## tetragonal LaScNb₂Se₈ (space group P4/mmm, no. 123)
ML-r2SCAN+rVV10 results
elastic stiffness constant C12: 37 GPa